Predictions of a model fitted to DFT for possibly hypothetical materials (not calculations):

non-crystalline hafnium silicon barium oxynitride (Si/(Hf+Si+Ba) = 0.21, Ba/(Hf+Si+Ba) = 0.14, N/(N+O) = 0.24) by ML-r2SCAN+rVV10 (remark: a learned potential made the glass) → ΔE<sub>f</sub> -3.0 eV/atom
KDyF<sub>4</sub> [P4/mmm, No. 123] by ML-r2SCAN → hole effective mass 5 m0
non-crystalline Si<sub>0.45</sub>Mg<sub>0.4</sub>La<sub>0.15</sub>O<sub>1.525</sub> by ML-r2SCAN (remark: a learned potential made the glass) → estimated band gap including tail states 4.3 eV
SnPO<sub>3</sub>F (2L) by ML-r2SCAN+rVV10 (remark: this method failed a lab check) → work of separation 0.31 J m-2
Na<sub>4</sub>CeY<sub>3</sub>S<sub>8</sub> [R-3m, No. 166] by ML-GW (G0W0@r2SCAN) → estimated band-gap energy 2.1 eV
non-crystalline Ge<sub>0.6</sub>Nb<sub>0.3</sub>Si<sub>0.1</sub>O<sub>2.15</sub> by ML-r2SCAN+rVV10 (remark: a learned potential made the glass) → modulus of elasticity in tension 50 GPa
AuZn on diamond (001) by ML-r2SCAN with HSE06 band edges (remark: this method failed a lab check) → Schottky barrier height for electrons 4.7 eV
Be<sub>2</sub>InGeI<sub>3</sub> [Pmm2, No. 25] by ML-r2SCAN, without spin-orbit coupling, averaged at 300 K → direction-averaged hole mass 0.29 m0